Formula & Symmetry & Theory & Energy by which the lowest direct gap exceeds the band gap with the DD-r2SCANH functional [eV] \\
\hline
Cu2ZnSiTe2S2 & C2 & ML-DD-r2SCANH with spin-orbit coupling & 0.008 \\
Cl2 H6 N1 O3 P1 Sr1 Te5 & P2$_{1}$/c, monoclinic & ML-DD-r2SCANH with spin-orbit coupling & 0.026 \\
La2 O6 U1 & I4$_{1}$/acd, tetragonal & ML-DD-r2SCANH with spin-orbit coupling & 0.029 \\
Cd2 Mg2 S3 Te1 & C2, monoclinic & ML-DD-r2SCANH with spin-orbit coupling & 0.003 \\
Cd1 Mn2 P1 S4 Te1 & C2, monoclinic & ML-DD-r2SCANH with spin-orbit coupling & 0.072 \\
Cd2 K1 Te4 Tl1 & I-42m, tetragonal & ML-DD-r2SCANH with spin-orbit coupling & 0.008 \\
tin(IV) selenite & P2$_{1}$, monoclinic & ML-DD-r2SCANH with spin-orbit coupling & 0.090 \\
La8 O26 Ra1 Si6 Sr1 & P-1, triclinic & ML-DD-r2SCANH with spin-orbit coupling & 0.023 \\
Pb2 Se5 W1 & C2/c, monoclinic & ML-DD-r2SCANH with spin-orbit coupling & 0.125 \\
Al2 Cu2 Hg1 S2 Si1 & C2, monoclinic & ML-DD-r2SCANH with spin-orbit coupling & 0.111 \\
Br1 Na2 P7 & I-4, tetragonal & ML-DD-r2SCANH with spin-orbit coupling & 0.083 \\
Cd2Sc2(B2O5)(BO3)2 & P-1 & ML-DD-r2SCANH with spin-orbit coupling & 0.137 \\
Ac1 O8 Rb3 V2 & P-3m1, trigonal & ML-DD-r2SCANH with spin-orbit coupling & 0.055 \\
Ca2 Ge3 S8 & R-3m, rhombohedral & ML-DD-r2SCANH with spin-orbit coupling & 0.135 \\
C1 P8 S16 Si1 & P2/c, monoclinic & ML-DD-r2SCANH with spin-orbit coupling & 0.036 \\
Ga1 O3 Si1 & P-31m, trigonal & ML-DD-r2SCANH with spin-orbit coupling & 0.004 \\
Al6 Hg3 Se14 Si1 & P-1, triclinic & ML-DD-r2SCANH with spin-orbit coupling & 0.011 \\
Al1 Li1 Si1 Te4 & I-4, tetragonal & ML-DD-r2SCANH with spin-orbit coupling & 0.430 \\
S1 Se2 Sn3 & Pnma, orthorhombic & ML-DD-r2SCANH with spin-orbit coupling & 0.190 \\
Ba2ZrSe4 & I4/mmm & ML-DD-r2SCANH with spin-orbit coupling & 0.112 \\
Ag1 Mg2 Te4 Tl1 & I-42m, tetragonal & ML-DD-r2SCANH with spin-orbit coupling & 0.001 \\
Br6 K3 Na1 Tl2 & C2/m, monoclinic & ML-DD-r2SCANH with spin-orbit coupling & 0.044 \\
Be1 Ge1 P2 Se2 Zn2 & P-4m2, tetragonal & ML-DD-r2SCANH with spin-orbit coupling & 0.046 \\
La1 Na1 Se2 & R-3m, rhombohedral & ML-DD-r2SCANH with spin-orbit coupling & 0.594 \\
Mg3 N1 Sb1 & P6$_{3}$/mmc, hexagonal & ML-DD-r2SCANH with spin-orbit coupling & 0.054 \\
Ca1 Nb2 O9 Sb2 & I4/mmm, tetragonal & ML-DD-r2SCANH with spin-orbit coupling & 0.711 \\
MgGa2SnAs4 & I-42m & ML-DD-r2SCANH with spin-orbit coupling & 0.001 \\
Cd1 Hg1 Rb4 S8 Si1 Sn1 & C2/c, monoclinic & ML-DD-r2SCANH with spin-orbit coupling & 0.019 \\
Al1 Cr1 Nb1 O7 & Pca2$_{1}$, orthorhombic & ML-DD-r2SCANH with spin-orbit coupling & 0.016 \\
Lu2 O6 S1 & Pbcn, orthorhombic & ML-DD-r2SCANH with spin-orbit coupling & 0.030 \\
Bi2 Nb2 S6 Se3 Sr1 & P2$_{1}$, monoclinic & ML-DD-r2SCANH with spin-orbit coupling & 0.073 \\
Li1 Lu1 Te4 Zn2 & P3m1, trigonal & ML-DD-r2SCANH with spin-orbit coupling & 0.347 \\